# A fitted model's guesses for known or invented materials

Al6TaLaSi3C2 in P3m1
functional: ML-PBEsol
bulk modulus: 111 GPa

Ti2Ge2AsC in R3m
functional: ML-r2SCAN
bulk modulus: 128 GPa

ZnMg2Sr in Cmcm
functional: ML-r2SCAN
bulk modulus: 31.2 GPa

GaYBa2S5 in Cmc21
functional: ML-r2SCAN+rVV10
bulk modulus: 47.0 GPa

Y2NbNi9 in P4/mmm
functional: ML-r2SCAN
bulk modulus: 159 GPa

CuBa3O in C2/c
functional: ML-r2SCAN+rVV10
bulk modulus: 16.9 GPa

Mn2ScYTe16 in C2
functional: ML-r2SCAN+rVV10
bulk modulus: 27.4 GPa

InFe15NdSi15O48 in P1
functional: ML-r2SCAN+U
bulk modulus: 95 GPa